Mg2S2SeZn (space group Cmc21), substitutional As impurity at the Se site; ML-r2SCAN with HSE06 band edges (remark: further charges may be stable); transition level above valence band (0/-1) 1.69 eV
a-(MgO)0.585(Al2O3)0.22(SiO2)0.195; ML-DFT (r2SCAN) (remark: a learned potential made the glass); formation energy -2.98 eV/atom
Rb2Ag2Te2P2Au4S13 (space group I4); ML-r2SCAN+rVV10; energy of formation -0.35 eV per atom
InNS2Sc3 (space group Fd-3m); ML-DFT-PBEsol; bulk modulus 98 GPa
potassium lithium vanadium oxide K2LiVO4 (space group C2/m); ML-PBE0; static permittivity 7.7
As2CuO6 (space group P42/mnm); ML-r2SCAN+U; estimated band gap 0.94 eV
a-(ZnO)0.62(HfO2)0.38; ML-r2SCAN+rVV10 (remark: a learned potential made the glass); formation energy -2.56 eV/atom
a-(ZrO2)0.6(HfO2)0.4; ML-r2SCAN+rVV10 (remark: a learned potential made the glass); Young's modulus 144 GPa
Ga(010) coating on rhombohedral trifluoride-type AlF3(01−12); ML-r2SCAN+rVV10 (remark: this method failed a lab check); work of separation 0.39 J/m²
a-B64H36 (at.%, 2.166 g/cm3); ML-r2SCAN+rVV10 (remark: a learned potential made the glass); Young's modulus 285 GPa
Bi3C2La7 (space group Cmmm); ML-r2SCAN+rVV10; shear modulus 30.5 GPa
Hf–B–P–O glass (17.5 at.% Hf, 11.3 at.% B, 5.5 at.% P and 65.7 at.% O); ML-r2SCAN+rVV10 (remark: a learned potential made the glass); Young's modulus 89 GPa